Values estimated by a neural network for real and hypothetical materials (not first-principles results)

Calculations on Na2LaIn3Te6 (P6/mmm) with ML-r2SCAN+rVV10 yield a ΔHf of -0.87 eV atom⁻¹. With ML-r2SCAN+rVV10, we obtain for Y4As2Se3 (C2/m) a ΔHf of -1.99 eV atom⁻¹. Calculations on Nb3VGa2C2 (P3m1) with ML-r2SCAN yield a ΔHf of -0.58 eV atom⁻¹. With ML-PBEsol, we obtain for SrCa2Ge2As3 (Cmmm) a ΔHf of -0.78 eV atom⁻¹. Calculations on Cd4Be3Si3O12Se (P-43n) with ML-r2SCAN yield a ΔHf of -2.38 eV atom⁻¹. With ML-r2SCAN, we obtain for SnNi12Au3 (P4/mmm) a ΔHf of 0.07 eV atom⁻¹. Calculations on Sr3GaP3 (P6_3/m) with ML-HSE06 yield a ΔHf of -1.05 eV atom⁻¹. Calculations on K2PdIF3 (Amm2) with ML-r2SCAN yield a ΔHf of -2.07 eV atom⁻¹. With ML-r2SCAN, we obtain for TlBa2DyO4 (P3) a ΔHf of -2.72 eV atom⁻¹. Calculations on KBa2BiO5 (Immm) with ML-r2SCAN yield a ΔHf of -2.07 eV atom⁻¹. With ML-r2SCAN, we obtain for Ba10Sn3O13 (P-3m1) a ΔHf of -2.53 eV atom⁻¹. Calculations on Mo4GaAlC2 (P-6m2) with ML-r2SCAN yield a ΔHf of -0.16 eV atom⁻¹.